{"compound": "Ir4WLa3", "space_group": "P4/mmm, no. 123", "method": "ML-r2SCAN", "ħω_p (intraband, unscreened) [eV]": 4.01}
{"compound": "TaMn3Si4Ni8", "space_group": "C2/m, no. 12", "method": "ML-r2SCAN", "ħω_p (intraband, unscreened) [eV]": 2.22}
{"compound": "Y2AlIn6Pd3", "space_group": "R3m", "method": "ML-r2SCAN", "ħω_p (intraband, unscreened) [eV]": 4.01}
{"compound": "RhSrN", "space_group": "P42/mmc, no. 131", "method": "ML-r2SCAN", "ħω_p (intraband, unscreened) [eV]": 5.22}
{"compound": "Y3CuAl3Sb2", "space_group": "P-62m", "method": "ML-r2SCAN", "ħω_p (intraband, unscreened) [eV]": 3.14}
{"compound": "In2Au2Ga", "space_group": "I4/mmm, no. 139", "method": "ML-r2SCAN", "ħω_p (intraband, unscreened) [eV]": 7.42}
{"compound": "Sc3PdY", "space_group": "P2/m, no. 10", "method": "ML-r2SCAN", "ħω_p (intraband, unscreened) [eV]": 2.09}
{"compound": "MoBi2", "space_group": "P2, no. 3", "method": "ML-r2SCAN", "ħω_p (intraband, unscreened) [eV]": 2.50}
{"compound": "TcV3Th2", "space_group": "P21/m, no. 11", "method": "ML-r2SCAN", "ħω_p (intraband, unscreened) [eV]": 2.61}
{"compound": "Sr4Mg3Al2Zn8Ag3", "space_group": "P-1", "method": "ML-r2SCAN", "ħω_p (intraband, unscreened) [eV]": 3.97}
{"compound": "Ti4SBiN2", "space_group": "P21/m", "method": "ML-r2SCAN", "ħω_p (intraband, unscreened) [eV]": 3.75}
{"compound": "In2LaBaSb2", "space_group": "P4/mbm, no. 127", "method": "ML-r2SCAN", "ħω_p (intraband, unscreened) [eV]": 2.84}
{"compound": "RuIrZn4Mg2Hf2", "space_group": "F-43m, no. 216", "method": "ML-r2SCAN", "ħω_p (intraband, unscreened) [eV]": 3.18}
{"compound": "Cu6Pd6Y", "space_group": "P-43n, no. 218", "method": "ML-r2SCAN", "ħω_p (intraband, unscreened) [eV]": 4.16}
{"compound": "Sc2La5Sb2Se5", "space_group": "C2, no. 5", "method": "ML-r²SCAN+rVV10", "ħω_p (intraband, unscreened) [eV]": 2.51}
{"compound": "LaY2Sn7", "space_group": "Cmmm", "method": "ML-r2SCAN", "ħω_p (intraband, unscreened) [eV]": 3.95}
{"compound": "Zr2Al3Si2", "space_group": "C2/m", "method": "ML-r2SCAN", "ħω_p (intraband, unscreened) [eV]": 4.32}
{"compound": "V9B4Mo7Pt2", "space_group": "P4/mbm, no. 127", "method": "ML-r2SCAN", "ħω_p (intraband, unscreened) [eV]": 3.20}
{"compound": "Au2Sc", "space_group": "Pnma, no. 62", "method": "ML-r2SCAN", "ħω_p (intraband, unscreened) [eV]": 4.19}
{"compound": "MgRh2Ge", "space_group": "Cmcm", "method": "ML-r2SCAN", "ħω_p (intraband, unscreened) [eV]": 4.43}
{"compound": "Ga4Au8Ho", "space_group": "I4/mmm, no. 139", "method": "ML-r2SCAN", "ħω_p (intraband, unscreened) [eV]": 5.52}
{"compound": "BiIn5Se", "space_group": "P-3m1, no. 164", "method": "ML-r2SCAN", "ħω_p (intraband, unscreened) [eV]": 5.06}
{"compound": "Hf6Al6V2CrRh6Au3", "space_group": "P4/mmm", "method": "ML-r2SCAN", "ħω_p (intraband, unscreened) [eV]": 2.58}
{"compound": "Al2CuZr", "space_group": "P4/mmm, no. 123", "method": "ML-r2SCAN", "ħω_p (intraband, unscreened) [eV]": 4.93}